compound; space group; theory; net magnetic moment [μB/atom]
Ca4Ba4PtHf7O24; P-43m; ML-r²SCAN+rVV10; 0.00